Values estimated by a neural network:

| Compound | Symmetry | Case | Functional | Remark | Result |
|---|---|---|---|---|---|
| interface of KNbO3 with SrZrxTi1−xO3 (x = 0.75) grown on NdScO3(001) | - | - | an ML model of a dielectric-dependent hybrid with spin–orbit coupling | this method failed a lab check | barrier height for electrons going from the first layer to the second layer 1.53 eV |
| film of Ti2GaN(0001) on BeO(10-10) | - | - | ML-r²SCAN+rVV10 with HSE06 band edges | this method failed a lab check | n-type Schottky barrier 4.62 eV |
| Li3Zn2F7 | Cmc21 | - | ML-r2SCAN meta-GGA | - | electron band mass 0.62 m0 |
| amorphous Ge25As27Te48 (at.%) | - | - | ML-HSE06 hybrid DFT | a learned potential made the glass | estimated band gap (tail states excluded) 1.34 eV |
| Ba4Zr3Mn2Mo2O16 | P-42m | - | ML-r²SCAN, quasi-harmonic to first order | - | αV/3 at 300 K (r2SCAN) 8.3 ×10⁻⁶ K⁻¹ |
| VZn3 on β-Ga2O3(100) | - | - | ML-r2SCAN meta-GGA | - | energy per unit interface area 1.16 J/m² |
| Ti(0001)/YF3(010) interface | - | - | ML-r²SCAN+rVV10 with HSE06 band edges | - | n-type Schottky barrier 3.08 eV |
| La-Sc-Al compound La3ScAl8 | P3m1, #156 | - | ML-r2SCAN meta-GGA | - | formation energy per atom -0.47 eV atom⁻¹ |
| Ag3AsSe3 | R3c, #161 | - | ML-HSE06 with spin-orbit coupling | - | estimated band gap 1.28 eV |
| Ag | Fm-3m | dilute Hf solute | ML-r2SCAN meta-GGA | - | solution energy relative to the elemental solute 0.55 eV |
| amorphous (HfO2)0.78(Al2O3)0.189(Nb2O5)0.03 | - | - | ML-r²SCAN+rVV10 | a learned potential made the glass | density ρ 7.71 g cm⁻³ |
| Ag(001) on Ga2O3(01−12) (corundum structure) | - | - | ML-r²SCAN+rVV10 with HSE06 band edges | - | n-type Schottky barrier 1.26 eV |
| monolayer PtTe2 on Zn(10-10) | - | - | ML-r²SCAN+rVV10 | - | work of separation without relaxation 0.53 J/m² |
| RbAsO3 | P21/c, #14 | - | ML-r2SCAN meta-GGA | - | lattice contribution to the thermal conductivity at 300 K (directional average, single isotope per element, r2SCAN + BTE) 0.76 W m-1 K-1 |
| ZnAl10O16 | R3m | Fe on Zn's site | ML-HSE06 hybrid DFT | further charges may be stable | charge-state transition level (1+/0) referenced to the VBM 3.21 eV |
| SN2 | C2/m, #12 | - | ML-r²SCAN+rVV10 | - | estimated band gap 3.18 eV |